Task: estimate the ML-r²SCAN result for a SbBi3(110) slab (No. 225).
Answer: ΔE_S* (r2SCAN) -0.1 eV

Q: What does ML-r²SCAN+rVV10 give for MgSnN2 (magnesium tin nitride) (No. 31)?
A: The ΔH_f is -0.5 eV atom⁻¹.

Q: What does ML-r²SCAN with HSE06's shift give for amorphous Mg10P11Se70S9 (at.%) (remark: a learned potential made the glass; this method failed a lab check)?
A: The predicted Tauc gap is 1.7 eV.

Q: What does ML-r²SCAN+rVV10 give for LiICl6 (No. 12)?
A: The hole eff. mass is 2.0 m₀.

Q: What does ML-r²SCAN give for MoCaSr2O6 (No. 225)?
A: The elastic shear modulus is 57 GPa.

Q: What does ML-r²SCAN give for Au2ZrSc (No. 6)?
A: The bulk modulus B is 124 GPa.

Q: What does ML-DD-RSH-CAM give for Mo2ZnO7 (No. 5)?
A: The predicted band-gap energy is 6.1 eV.

Task: estimate the ML-r²SCAN result for Y6SiSe2S3 (No. 12).
Answer: bulk modulus B 84 GPa

Q: What does ML-DD-RSH-CAM give for a Pd_Al center in In8AlSc3Sb12 (No. 44) (remark: further charges may be stable)?
A: The (1−/0) level relative to the valence band maximum is 0.2 eV.

Task: estimate the ML-r²SCAN+rVV10 result for the zirconium(0001)–zirconia(001) (tetragonal zirconia type) interface (remark: this method failed a lab check).
Answer: separation work 2.7 J/m^2

Task: estimate the ML-r²SCAN result for AlInZnO4 (No. 91) (remark: without LO-TO splitting).
Answer: highest optical phonon frequency at Γ 705 cm^-1

Q: What does ML-HSE give for an I_Se center in SnPtSe (No. 29) (remark: further charges may be stable)?
A: The (0/1+) level relative to the valence band maximum is 0.6 eV.

Task: estimate the ML-r²SCAN+rVV10 result for a FeK2P2S6(011) slab (No. 14).
Answer: E_surf 0.3 J/m^2

Q: What does ML-r²SCAN give for Sn2Co2Ca (No. 12)?
A: The ΔH_f is -0.2 eV atom⁻¹.

Q: What does ML-r²SCAN+rVV10 with HSE06 band edges give for the magnesium(10-10) (P6_3/mmc)/zinc chloride (110) (Pna2_1) contact (remark: this method failed a lab check)?
A: The electron barrier height is 1.2 eV.

Task: estimate the ML-HSE result for an Al_Zn center in ordered Cd0.5Zn0.5S (No. 26) (remark: further charges may be stable).
Answer: (0/1+) level relative to the valence band maximum 2.6 eV